Calculated results with some random noise added

monoclinic ZrO2, C on O's site next to Y on Zr's site by approximate HSE06 (remark: the host may rearrange around C_O(+4)) → binding energy (positive if they attract) (C_O(+4) + Y_Zr(-1) → C_O–Y_Zr(+3)) 1.18 eV
ferroelectric orthorhombic HfO2, Al on Hf's site next to Mg on Hf's site by approximate HSE06 (remark: the host may rearrange around Al_Hf–Mg_Hf(0); the host may rearrange around Mg_Hf(0)) → binding energy (positive if they attract) (between neutral defects) 1.55 eV